Throughout this document, values are a machine-learned model's estimates of what the named functional would produce, not calculations or measurements. Some random noise has been added.

The ML-predicted DFT-HSE06 pair binding energy (energy released on pairing) for neutral defects for the Re-Ta pair (Re_Ge–Ta_i) in zincblende SiGe (F-43m, an ordered alloy) is about 1.8 eV.
The entry for Li_Ge-Ga_Ge in zinc-blende Si0.5Ge0.5 (an ordered alloy) records the ML-predicted DFT-HSE06 pairing energy (positive = bound) for neutral pair from neutral constituents as about 0.4 eV.
Turning to Zn substituting for Si in the interfacial region of ScGe (CrB type)/Si(110) (remark: an idealized interface), the ML-predicted DFT-r2SCAN segregation energy per dopant atom amounts to -2.33 eV.
ML-predicted DFT-r2SCAN | a layer of Nb(110) on a substrate of polar orthorhombic hafnia-type ZrO₂(210) with 3.4 atoms of H per square nanometre sandwiched between them (remark: not checked against measurements) | relaxed interfacial work of separation | 1.4 J/m²
For the Pb(001)/LiNbO₃(112̄0) boundary decorated with 4.9 atoms of H per square nanometre (remark: not checked against measurements), the relaxed work of separation (cost per unit area of detaching the film, with the impurity on the more favourable face) at the ML-predicted DFT-r2SCAN level of theory is about 0.3 J/m².
Q: What is the ML-predicted DFT-HSE06 binding energy (positive if they attract) (between neutral defects) for an Ag interstitial defect neighboring O-site Se (Ag_i–Se_O) in monoclinic HfO2 (P21/c)? A: 0.56 eV.
For a vacancy of O next to interstitial Fe in MgO (Fm-3m), ML-predicted DFT-HSE06 gives the binding energy for neutral pair from neutral constituents (energy cost of separating the pair) as 4.1 eV.
The ML-predicted DFT-HSE06 result for the pair binding energy for neutral pair from neutral constituents (positive if bound) of a nearest-neighbor Cuᵢ–Ga_Ge pair in α-Ge is 0.82 eV.
